These calculated values have been blurred a little, so none is exact

Within approximate HSE06, the Sc-on-Hf substitution with the Ti-on-Hf substitution as its nearest neighbour in m-HfO2 is found to have a charge-conserving binding energy for Sc_Hf(-1) + Ti_Hf(-2) → Sc_Hf–Ti_Hf(-3) of -0.46 eV.